Output of a DFT surrogate for materials that may not exist (not first-principles results)

With ML-r²SCANh, we obtain for Ba3In2As4 (C2/c) an energy of formation of -1.1 eV per atom.
Calculations on Ag4ZnP2O10 (Cmc2_1) with ML-DFT (r2SCAN) yield a hole mass of 5 m_e.
With ML-DFT (r2SCAN), we obtain for CdNb on amorphous HfO2 (remark: a learned potential made the glass) a unrelaxed work of separation of 0.8 J/m².
Calculations on a (201) slab of CdAl4As4S (C2/m) with ML-r²SCAN+rVV10 yield a surface energy of 0.9 J/m².
Calculations on a (1-11) slab of AuInMoS4 (P-1) with ML-r²SCAN+rVV10 yield an ionization potential of 5.7 eV.
Calculations on Zn3Fe2(RuO3)6 (P2_1/c) with ML-hybrid DFT (HSE06) yield an estimated band gap of 1.4 eV.
Calculations on a (100) slab of FeCo3Ge2 (Pmma) with ML-DFT (r2SCAN) yield a surface energy of 1.5 J/m².
Calculations on CeGa (Cmcm) with ML-DFT (r2SCAN) yield a plasma frequency of 2.2 eV.
With ML-DFT (r2SCAN), we obtain for Ga3OF5 (Pc) an energy of formation of -2.5 eV per atom.
With ML-r²SCAN+rVV10, we obtain for Te60Zn40 glass (remark: a learned potential made the glass) a formation energy of -0.3 eV/atom.
Calculations on K6V2O7(O2) (P-1) with ML-hybrid DFT (HSE06) yield an estimated band gap of 4.3 eV.
Calculations on LiGaSn2Se6 (Cc) with ML-HSEsol yield a static permittivity of 9.
Calculations on P-4m2 AlGaAs2 (001) [zincblende (100)] deposited on Pm-3m LaAlO3 (100) with ML-r²SCAN+rVV10 (remark: this method failed a lab check) yield a work of separation of 1.6 J/m².
With ML-hybrid DFT (HSE06), we obtain for a substitutional Sc impurity at the B site in BaHf(BO3)2 (R-3c) (remark: further charges may be stable) a transition level above valence band (0/-1) of 5.6 eV.
With ML-DFT (r2SCAN), we obtain for a (101) slab of Li2HgSiC2 (I-42d) an ionization potential of 3.6 eV.
With ML-DFT (r2SCAN), we obtain for La in hcp Co at 900 K a free energy of segregation to grain boundaries of -1.8 eV.
Calculations on ML SnS in contact with Rh (100) with ML-r²SCAN+rVV10 with HSE06 band edges (remark: this method failed a lab check) yield an electron barrier of 0.6 eV.
Calculations on Ba6AlSb (P4/mmm) with ML-DFT (r2SCAN) yield a shear modulus of 10 GPa.
With ML-hybrid DFT (HSE06), we obtain for LaAlO3 (P6_3cm) a static permittivity of 18.
Calculations on ML WSi2N4 in contact with ZrN (100) with ML-r²SCAN+rVV10 with HSE06 band edges (remark: this method failed a lab check) yield an electron barrier of 0.0 eV.
Calculations on Fd-3m Y2Ti2O7 (100) grown on Fm-3m Li2Te (110), lattice match 4 with ML-r²SCAN+rVV10 with HSE06 band edges yield a valence offset (film less substrate) of -2.6 eV.
Calculations on K2Mg2(SO4)3 (P213) with ML-hybrid DFT (HSE06) (remark: without LO-TO splitting) yield a top optical phonon of 1264 cm⁻¹.
With ML-r²SCAN+rVV10, we obtain for Lu2O3-Y2O3-ZrO2 glass (molar ratio 51.3:19.7:29.1) (remark: a learned potential made the glass) a Young's modulus of 121 GPa.
With ML-r²SCAN+rVV10, we obtain for Ag3P (C2/m) an energy of formation of 0.1 eV per atom.
Calculations on Mg2Cd2SSe3 (C2) with ML-r²SCAN and r²SCAN+rVV10 yield a static permittivity of 8.
With ML-r²SCAN+rVV10, we obtain for amorphous Si68Ca28Zr4 oxide (remark: a learned potential made the glass) a Young's modulus of 68 GPa.
Calculations on N3NiSi4 (P2_1) with ML-DFT (r2SCAN) yield an energy of formation of -0.8 eV per atom.
With ML-DFT (r2SCAN), we obtain for LaCu3Zn2 (Cmmm) an estimated band gap of 0.0 eV.
With ML-HSEsol, we obtain for CsAuGeSe3 (C2/m) an estimated band gap of 1.9 eV.
Calculations on La2S3 (Fddd) (evaluated at temperature T = 300 K) with ML-r²SCAN+rVV10 yield an isotopically pure lattice thermal conductivity of 2.9 W/(m K).
Calculations on SrSnO3/BiAl0.25Sc0.75O3 on PbZrO3(001) with an ML model of a dielectric-dependent hybrid + spin-orbit coupling (remark: this method failed a lab check) yield a hole barrier from the first layer into the second of -1.2 eV.
With ML-r²SCAN+rVV10 with HSE06 band edges, we obtain for F-43m ZnS (110) with a R-3m PdCoO2 (01-12) overlayer (remark: this method failed a lab check) an electron barrier of 1.7 eV.